Values estimated by a neural network for real and hypothetical materials

SnIr₂Mg (space group No. 123), single Sn ↔ Ir site swap, charge: 0 by ML-DFT (r2SCAN) => close anti-site pair energy 2.20 eV
HfCoAs2 (space group P4/nmm), Co and Hf on each other's sites, charge: 0 by ML-DFT (r2SCAN) => close anti-site pair energy 2.74 eV
Pr₃Mn₄Si₁₄Pd₃ (space group No. 2), single Si ↔ Mn site swap, charge: 0 by ML-DFT (r2SCAN) => close anti-site pair energy 1.78 eV
BaInSi (space group P213), In and Si on each other's sites, charge: 0 by ML-DFT (r2SCAN) => close anti-site pair energy 0.40 eV
Zr6OC (space group R32), C and O on each other's sites, charge: 0 by ML-DFT (r2SCAN) => close anti-site pair energy -0.01 eV
Sr4MgCo3Ni4 (space group I4/mmm), Mg and Sr on each other's sites, charge: 0 by ML-DFT (r2SCAN) => close anti-site pair energy 1.08 eV
HfB₆Mo₅O₂₆ (space group No. 229), single Mo ↔ Hf site swap, charge: 0 by ML-r2SCAN+rVV10 => close anti-site pair energy 2.56 eV
ZnLiCsO₂ (space group No. 15), single Zn ↔ Cs site swap, charge: 0 by ML-r2SCAN+U => close anti-site pair energy 3.13 eV
GeSi₅ (space group No. 119), single Si ↔ Ge site swap, charge: 0 by ML-DFT (r2SCAN) => close anti-site pair energy 0.01 eV
Pt₉Zn₂Hf (space group No. 123), single Hf ↔ Zn site swap, charge: 0 by ML-DFT (r2SCAN) => close anti-site pair energy 0.04 eV
TiGe (space group Cmcm), Ge and Ti on each other's sites, charge: 0 by ML-DFT (r2SCAN) => close anti-site pair energy 4.03 eV
Sc₃Ge (space group No. 221), single Sc ↔ Ge site swap, charge: 0 by ML-DFT (r2SCAN) => close anti-site pair energy 2.27 eV
Al₅Cu₆Fe (space group No. 65), single Al ↔ Fe site swap, charge: 0 by ML-DFT (r2SCAN) => close anti-site pair energy 0.13 eV
Nb7Ni6 (space group R-3m), Nb and Ni on each other's sites, charge: 0 by ML-DFT (r2SCAN) => close anti-site pair energy 0.67 eV
InMo₂C (space group No. 194), single In ↔ Mo site swap, charge: 0 by ML-DFT (r2SCAN) => close anti-site pair energy 2.82 eV
Sr₄ZnO₅ (space group No. 12), single Zn ↔ Sr site swap, charge: 0 by ML-DFT (r2SCAN) => close anti-site pair energy 1.49 eV
Ga₄CaSrO₈ (space group No. 44), single Sr ↔ Ca site swap, charge: 0 by ML-DFT (r2SCAN) => close anti-site pair energy 0.40 eV
Ga₃Ir (space group No. 136), single Ga ↔ Ir site swap, charge: 0 by ML-DFT (r2SCAN) => close anti-site pair energy 2.15 eV
Cu₆Nd₂P₂S₁₁ (space group No. 166), single Nd ↔ S site swap, charge: 0 by ML-r2SCAN+rVV10 => close anti-site pair energy 5.04 eV
TaGa₂O₅ (space group No. 7), single Ta ↔ Ga site swap, charge: 0 by ML-r2SCAN+U => close anti-site pair energy 0.72 eV
Rh₂LaSi₂ (space group No. 139), single Rh ↔ Si site swap, charge: 0 by ML-DFT (r2SCAN) => close anti-site pair energy 2.68 eV
Zn₄RuMg (space group No. 140), single Mg ↔ Zn site swap, charge: 0 by ML-DFT (r2SCAN) => close anti-site pair energy 0.42 eV
TaV2B4 (space group Immm), B and V on each other's sites, charge: 0 by ML-DFT (r2SCAN) => close anti-site pair energy 7.34 eV
Sc4MoN5 (space group Immm), Mo and Sc on each other's sites, charge: 0 by ML-DFT (r2SCAN) => close anti-site pair energy 0.56 eV